Surrogate-model predictions for materials that may not exist:

Task: estimate the ML-DFT (r2SCAN) result for La<sub>4</sub>N<sub>10</sub>W<sub>3</sub> (No. 139).
Answer: room-temperature resistivity 73 μΩ·cm